Estimates, from a fitted model

compound | ML-estimated energy gap [eV]
Cl6Hg3Se2Sn is 2.93
CsDyO3Zn is 4.38
SbPbS3 (P21/c) is 1.46
GdO8Sb2Tb (I4_1/amd, no. 141) is 4.04
Pb0.8Sr0.2Se is 0.69
SnS1.84Se0.16 is 1.97
Cs3AsS4 (cesium tetrathioarsenate) is 3.04
Bi0.4Dy0.6VO4 is 2.70
Bi1.06Al0.94Se3 is 1.08
Li6O17P2SrTi4 is 3.76
LiBi2NbO6 is 3.02
CdClCrS2 is 1.66
Zn0.9Ag0.1SeO4 is 3.42
Na2O4Zn3 is 3.19
Ag2AlBS4 is 3.41
BaAl0.2C1.8 is 2.14
Tl0.12TePb0.88 is 0.28
As8Ca2Cd7La2 is 0.60
Cu1.84Ca0.16SO5 (C2/m) is 2.53
Zn0.1Hg0.9S2H2 is 2.80
In3SbSe3 is 1.01
SrScAgS3 is 2.31
Rb0.98Cs0.02N3 is 5.36
MgS0.5Se0.5 is 4.67
AlCr4NiTe8 is 0.18
CaCr2S8Se is 1.25
Gd3Mn2Sb3O14 is 2.86
I2LiS4Sb3 is 1.86
Au3Ba7F5O9 is 2.59
B4Eu3Se9 is 1.96
ZnFeS2 (F-43m) is 1.83
Er4.75Y0.25S7 is 2.62